Source of all values: a machine-learned model estimating the named method's output, not calculations or measurements. Some random noise has been added.

The entry for the vacancy-dopant cluster B2Mg2V in α-germanium records the ML-estimated DFT-HSE06 full dissociation energy (cost of separating the cluster into a vacancy and individual dopants, all neutral) as 1.8 eV.
Entry for the interface between ruthenium(0001) and silicon nitride (10-10) (β-silicon nitride type) containing C impurities at 1.2e15 cm⁻² (remark: this method failed its lab check): ML-estimated r2SCAN+rVV10 work of separation after relaxation = 2.73 J m⁻².
Next is the Mo_i defect attached to the dopant-decorated vacancy Ga3V in Si-I, where ML-estimated DFT-HSE06 puts the trapping energy (energy released when the neutral cluster binds one more neutral interstitial) at 1.9 eV.
For a W self-interstitial paired with B replacing W (W_i–B_W) in 2H-tungsten diselenide, the ML-estimated DFT-HSE06 pair binding energy (neutral defects, isolated defects minus complex) is about 4.61 eV.
For a substitutional cadmium impurity at the silicon site neighboring a substitutional selenium impurity at the silicon site in zinc-blende SiGe (alloy in an ordered configuration), the Eb for neutral pair from neutral constituents (positive = bound) at the ML-estimated DFT-HSE06 level of theory is 1.37 eV.
If you need the work of separation after relaxation for the palladium(111)-on-BaO-terminated cubic perovskite-structured barium stannate (001) interface carrying S at a coverage of 0.20 ML (remark: this method failed a lab check: a work of adhesion's change between two substrates), ML-estimated r2SCAN+rVV10 gives about 0.8 J m⁻².
Turning to the Ru_i defect at the interface between thallium and silicon(100) (remark: an idealized interface), the ML-estimated DFT-r2SCAN segregation energy (dopant energy at the best interface site minus that inside the semiconductor) amounts to -0.8 eV.
This section concerns O on Ge's site next to interstitial Nb in zinc-blende SiGe (F-43m, an ordered alloy), whose Eb for neutral defects (positive = bound) in ML-estimated DFT-HSE06 is about 2.5 eV.
For the Sn_Ge substitutional defect at the junction of PdIn and germanium(100) (remark: an idealized interface), the ML-estimated DFT-r2SCAN interfacial segregation energy (energy at the preferred interface site, taking the semiconductor interior as zero) is -0.3 eV.
Modelling trigonal boria-structured boron oxide (01-11) coated with copper(111), with N at 1/3 monolayer coverage at the boundary (remark: this method failed a lab check: a work of adhesion's change between two substrates) with ML-estimated r2SCAN+rVV10, one finds that the impurity-modified work of separation is 0.34 J m⁻².
Density functional theory with ML-estimated DFT-r2SCAN puts the bulk-to-interface segregation energy for one Au atom in an interstitial position at the silicon(111) face beneath a layer of V3Pt (relaxed from COD 1538794) (remark: an idealized interface) at -1.56 eV.
